ML estimates for materials that may not exist (not simulated directly)

| formula | space group | system | theory | remark | result |
|---|---|---|---|---|---|
| cubic boron phosphide (110)/rhombohedral antimony telluride (0001) junction | - | - | ML-r²SCAN+rVV10 with HSE06 band edges | - | valence offset (film less substrate) -0.61 eV |
| GeAs3 | R-3m | - | ML-r²SCAN+rVV10, quasi-harmonic to first order | - | mean linear thermal expansion at 300 K by r2SCAN 11.6 10⁻⁶/K |
| NaCdInO3 | C222 | (101)-oriented surface | ML-r²SCAN+rVV10 | - | surface energy 0.96 J/m2 |
| a-Ta0.52Si0.25Ti0.12Zr0.11O2.26 | - | - | ML-r²SCAN+rVV10 | a learned potential made the glass | density 5.66 g/cm³ |
| Cs2TaNiAs2 | P-4m2 | - | ML-r²SCAN+rVV10 | - | plasma frequency 2.10 eV |
| LiBRhSeF5 | Pnma | interstitial F | ML-r²SCAN with HSE06 band edges | further charges may be stable | transition level above valence band (0/-1) 1.43 eV |
| stack of two Ni2SbS2 monolayers | - | - | ML-r²SCAN+rVV10 | this method failed a lab check | work of separation 0.500 J/m² |
| Ca6Tm2Sn3S15 | I4/mmm | - | ML-r²SCANh | - | static permittivity 15.6 |
| Sc2CoGa2 | C2/m | - | ML-r2SCAN | - | energy of formation -0.52 eV/atom |
| TiPdRh6 | P4/mmm | - | ML-r2SCAN | - | estimated band gap 0.00 eV |
| BaCo4S5 | P-4m2 | - | ML-r²SCAN+rVV10 | - | estimated band gap 0.21 eV |
| gallium nitride covered by a-Ga0.9Nb0.1O1.6 | - | - | ML-r²SCAN with hybrid band edges | a learned potential made the glass; this method failed a lab check | electron barrier 0.66 eV |
| CaFeVO5 | C2/c | - | ML-r²SCAN+U and HSE06 | - | electronic permittivity 4.43 |
| Ba3Ca4O7 | Immm | neutral vacancy on the oxygen sublattice (VO), O-rich chemical potentials | ML-r2SCAN | - | defect formation energy 6.34 eV |
| PrAg9Zn3 | C2/m | - | ML-r2SCAN | 4f levels left out | estimated band gap 0.00 eV |
| CaK2O2 | I41/amd | - | ML-r²SCAN+U+rVV10 | - | energy of formation -1.95 eV/atom |
| SnGe2Si | P-4m2 | vacancy on the silicon sublattice (VSi) | ML-HSE06 | further charges may be stable | transition level above valence band (0/-1) 0.31 eV |
| Bi(0001) on HfGeO4(112) (scheelite structure) | - | - | ML-r²SCAN+rVV10 with HSE06 band edges | - | electron barrier 2.87 eV |
| CaRu4P3 | P4/mmm | - | ML-r2SCAN | - | estimated band gap 0.00 eV |
| cobalt distannide/6H-SiC(000-1) stack | - | - | ML-r²SCAN with HSE06 band edges | this method failed a lab check | electron barrier 1.39 eV |
| K3F8 | Pccn | (001) surface, from the bulk band edges | ML-r²SCAN+rVV10 | - | ionization energy 7.56 eV |
| a-Si0.41Y0.3Zn0.15Al0.14O1.63 | - | - | ML-r²SCAN+rVV10 | a learned potential made the glass | formation energy -3.13 eV/atom |
| La2Hf5O13 | I-4m2 | - | ML-HSE06 | - | electronic permittivity 4.14 |
| Ba3Mg9Se8S4 | R-3m | - | ML-r²SCAN+rVV10 | - | hole mass 1.04 m_e |